compound; symmetry; system; method; remark; result
interface of InSb with InAs1−xPx (x = 0.375), coherently strained to (001)-oriented GaAs; -; -; ML-HSE06 + spin-orbit coupling; this method failed a lab check; VBO (InSb − InAs0.625P0.375) 1.30 eV
In0.5Ga0.5As/CdS0.375Se0.0625Te0.5625 on GaAs(001); -; -; ML-HSE06 + spin-orbit coupling; this method failed a lab check; CBO (CdS0.375Se0.0625Te0.5625 − In0.5Ga0.5As) 0.06 eV
interface between BaTa and amorphous Al2O3, with 7 interfacial O atoms per nm²; -; -; ML-DFT (r2SCAN); a learned potential made the glass; unrelaxed interfacial separation energy per unit area 2.08 J m⁻²
Cd(0001)/Bi2O3(−101); -; -; ML-r²SCAN+rVV10 with HSE06 band edges; -; n-type SBH 1.29 eV
BaZnSi3; Pnma; (001) surface; ML-DFT (r2SCAN); -; NH3 adsorption energy (r2SCAN) -0.77 eV
Sr2In2Zn(001) surface; Immm, no. 71; -; ML-RPBE; -; RPBE adsorption energy of OH -1.51 eV
NbAuNi; P63/mmc, no. 194; Ni/Au site exchange, charge: 0; ML-DFT (r2SCAN); -; E_f (close antisite pair) 0.37 eV
amorphous SiO2/HfO2 with a mixed-oxide dipole layer (75% Ta, 25% C); -; -; ML-DFT (r2SCAN); "a learned potential made the glass; this method failed a lab check; the HfO2 is largely crystalline"; shift in threshold voltage -0.316 V
CsTlBa2Br6; R3, no. 146; -; ML-r²SCAN+rVV10; -; formation energy per atom -2.05 eV per atom
Sc27As8Se10; Pm; As and Se on each other's sites, charge: 0; ML-DFT (r2SCAN); -; E_f (close antisite pair) 0.02 eV
As2TeS2; P21, no. 4; -; ML-r²SCAN+rVV10; without LO-TO splitting; highest Γ-point phonon frequency 355 cm-1
amorphous (SnO2)0.82(GeO2)0.18; -; -; ML-r²SCAN+rVV10; a learned potential made the glass; ΔE_form -1.71 eV per atom
Sc4Ge2As3; P-3m1; (10-13) surface; ML-DFT (r2SCAN); -; γ_surf 0.79 J m⁻²
Ba2PbO3(210) surface; P213, no. 198; -; ML-DFT (r2SCAN); -; γ_surf 0.51 J m⁻²
Sr4GeO6; R-3c, no. 167; -; ML-r²SCAN+rVV10; -; CBM effective mass 0.42 mₑ
interface between Ta3Rh and amorphous HfO2; -; -; ML-DFT (r2SCAN); "a learned potential made the glass; this method failed a lab check"; Φm,eff 3.79 eV
Pbca ZnSb(010) on Ia-3 La2O3(110); -; -; ML-r²SCAN+rVV10 with HSE06 band edges; -; VBO (ZnSb − La2O3) 2.73 eV
Fe8Cd16OSe15S8; P1, no. 1; -; ML-HSEsol; -; predicted energy gap 1.43 eV
Sr6SbN2F3; C2/m, no. 12; -; ML-DFT (r2SCAN); -; effective mass of holes 1.82 mₑ
Sr6Y2Fe4O15; C2, no. 5; Li dopant on a Sr site (Li_Sr); ML-hybrid DFT (HSE06); further charges may be stable; (0/+) level relative to the valence band maximum 0.34 eV
amorphous (SiO2)0.876(Bi2O3)0.124; -; -; ML-r²SCAN+rVV10; a learned potential made the glass; ρ 3.70 g/cc
fcc elemental ruthenium; -; dilute-limit Sr incorporation; ML-DFT (r2SCAN); -; solution energy referenced to the solute's elemental chemical potential 4.31 eV
monolayer GaS on VN(100); -; -; ML-r²SCAN+rVV10 with HSE06 band edges; this method failed a lab check; n-type SBH 0.40 eV
amorphous (HfO2)0.864(Sc2O3)0.136; -; -; ML-DFT (r2SCAN); a learned potential made the glass; static relative permittivity 19.6